Estimates for ideal, clean interfaces

Formula  Functional  Remark  Interfacial work of separation [J/m2]
Mo (100) on a Sr₄P₂O (101) substrate  ML-r2SCAN+rVV10  this method failed a lab check: work of separation  1.74
Pmmn CuTe(001) on I4/mmm Pt2Si(112)  ML-r2SCAN+rVV10  -  0.96